Surrogate-model predictions

ML-r2SCAN meta-GGA predicts that Vac_Ga-mediated Ni_Ga diffusion in hexagonal GaN [P63mc] (wurtzite, -3 charge state) has a migration barrier of 1.96 eV.